# Values estimated by a neural network for known or invented materials (not calculations)

At the ML-r2SCAN level, Fe3NiGe2 (P-6m2) shows a spectral position of the reflectivity minimum of 474 nm. According to ML-r2SCAN, Ti₅Ag₄Ge₂Ir₄Au₁₂ (P2₁/c) has a spectral position of the reflectivity minimum of 511 nm. According to ML-r2SCAN, YPd₅In intermetallic (P4/mmm) has a spectral position of the reflectivity minimum of 597 nm. At the ML-r2SCAN+rVV10 level, barium copper silver antimonide (BaCuAgSb₂) (P4/nmm) shows a spectral position of the reflectivity minimum of 704 nm. At the ML-r2SCAN level, Y₈NP₃S₃ (R-3m) shows a spectral position of the reflectivity minimum of 545 nm. At the ML-r2SCAN level, ZrTi2Ta (P4/mmm) shows a spectral position of the reflectivity minimum of 482 nm. At the ML-r2SCAN+rVV10 level, La₆P₂Te₃S (C2/m) shows a spectral position of the reflectivity minimum of 683 nm. According to ML-r2SCAN, lanthanum gallium copper silicide (LaGaCuSi₂) (I-4m2) has a spectral position of the reflectivity minimum of 523 nm. At the ML-r2SCAN level, Ca₈MgNiPtCd (Imm2) shows a spectral position of the reflectivity minimum of 492 nm. According to ML-r2SCAN, ZrPdIrNi (F-43m) has a spectral position of the reflectivity minimum of 553 nm. At the ML-r2SCAN level, CuSbSe (P213) shows a spectral position of the reflectivity minimum of 542 nm. According to ML-r2SCAN, La₃RhAu₂ intermetallic (C2/m) has a spectral position of the reflectivity minimum of 462 nm.